Estimated by a model fitted to DFT

ML-predicted r2SCAN+rVV10 gives Fm-3m Ir(110) on P-4m2 HgCdTe2(100) [zincblende (110)] (remark: this method failed a lab check: work of separation) a work of separation W_sep of 2.35 J/m2.
ML-predicted r2SCAN+rVV10 gives ZnS(110) [F4̄3m] covered by ScGe₂(021) [Cmcm] (remark: this method failed a lab check: work of separation) a work of separation W_sep of 0.89 J/m2.
ML-predicted r2SCAN+rVV10 predicts that LaCuOS(001) [P4/nmm] covered by MgBr₂(0001) [P3̄m1] has a work of separation W_sep of 0.33 J/m2.
ML-predicted r2SCAN+rVV10 gives LaMg(110) [Pm3̄m] covered by Nb₅B₆(010) [Cmmm] a work of separation W_sep of 3.19 J/m2.